Predictions of a model fitted to DFT for possibly hypothetical materials:

compound & space group & system & functional & remark & result \\
\hline
LaIn$_{0.5}$Al$_{0.5}$O$_3$/lanthanum scandate heterostructure on NaNbO$_3$(001) & - & - & an ML model of a dielectric-dependent hybrid+SOC & this method failed a lab check & electron barrier from the first layer into the second -0.12 eV \\
magnesium zinc beryllium sulfide (MgZnBeS$_3$) & No. 33 & V$_\text{Mg}$ & ML-hybrid DFT (HSE06) & further charges may be stable & transition level above valence band (0/-1) 1.23 eV \\
strontium thallium niobium oxide (Sr$_3$Tl$_2$Nb$_4$O$_{11}$) & No. 40 & - & ML-DFT (r2SCAN) & - & bulk modulus 127 GPa \\
Ir3Ge7 & Im-3m & - & ML-DFT (r2SCAN) & - & mean linear thermal expansion at 300 K 9.3 ppm/K \\
Ca$_{12}$La$_7$Mg$_9$Zn$_3$In$_6$ & No. 12 & - & ML-DFT (r2SCAN) & - & shear modulus 21.2 GPa \\
Mg$_6$P$_3$N & No. 166 & - & ML-r2SCAN+rVV10 & without LO-TO splitting & highest zone-center phonon 517 cm-1 \\
Be2Sn2AsP3 & C2 & - & ML-r2SCANh & - & electronic permittivity 9.7 \\
amorphous Sb25As13Te62 & - & - & ML-hybrid DFT (HSE06) & a learned potential made the glass & predicted gap without tail states 1.18 eV \\
AlHfSbO$_6$ & No. 161 & - & ML-DFT (r2SCAN) & without LO-TO splitting & highest zone-center phonon 809 cm-1 \\
molybdenum iron boride (MoFe$_3$B$_4$) & No. 6 & - & ML-DFT (r2SCAN) & - & formation energy -0.30 eV/atom \\
amorphous As31Ga5Te51Si13 & - & - & ML-r2SCAN+D3 & a learned potential made the glass & formation energy 0.03 eV/atom \\
mercury tin sulfide (Hg$_2$SnS$_4$) & No. 121 & - & ML-DFT (r2SCAN) & - & mean lattice thermal conductivity with one isotope of each element at 300 K by the Boltzmann equation in r2SCAN 0.73 W/(m K) \\
Zr$_8$SiSb$_7$Ru$_8$ & No. 82 & (110) surface & an ML model of the study of adsorption in HSE06+D4 (starting from r2SCAN's structures) & - & adsorption energy of H by HSE06+D4 -1.10 eV \\
BiNi2Sn2 & P4/nmm & - & ML-DFT (r2SCAN) & - & predicted band gap 0.00 eV \\
Nb4NiAs & P4/nbm & (100) surface & ML-DFT (r2SCAN) & - & surface energy 2.29 J/m2 \\
Li4TeS5 & I4/m & (001) surface & an ML model of the study of adsorption in HSE06 (starting from r2SCAN+rVV10's structures) & - & adsorption energy of H2O by HSE06 -0.25 eV \\